About these data: all values are estimated by a machine-learned model of the named method and are neither calculated nor measured. Some random noise has been added.

We consider the vacancy-dopant cluster P2GaV in germanium (Ge) (remark: all defects neutral), for which the estimated HSE overall binding energy is 3.5 eV.
The estimated HSE pairing energy (energy cost of separating the pair) for neutral pair from neutral constituents for Ag on Ge's site next to W on Si's site in zinc-blende SiGe (F-43m, an ordered alloy) is about 0.9 eV.
In the estimated HSE description of one B atom in an interstitial position attached to the vacancy-dopant cluster In3V in diamond cubic Si (Fd-3m), the attachment energy (one extra neutral interstitial joining a neutral cluster, positive if bound) is 3.3 eV.
The estimated HSE number for the E<sub>bind</sub> for neutral defects (> 0 is attractive) of the complex formed by a Co substitutional on Si and N at an interstitial site (Co<sub>Si</sub>–N<sub>i</sub>) in zinc-blende Si<sub>0.5</sub>Ge<sub>0.5</sub> (ordered alloy) is 1.3 eV.
The estimated HSE result for the sequential binding energy (energy with which the preformed neutral cluster holds one further neutral interstitial) of a vacancy whose nearest neighbours include two Te in diamond-cubic germanium (Fd-3m) after capturing an extra Pd atom between lattice sites is about 1.93 eV.
For a complex of a F dopant on a Si site and a Pt dopant on a Si site in zincblende SiGe (alloy in an ordered configuration), we find the estimated HSE complex binding energy (energy cost of separating the pair) for neutral pair from neutral constituents to be 1.2 eV.
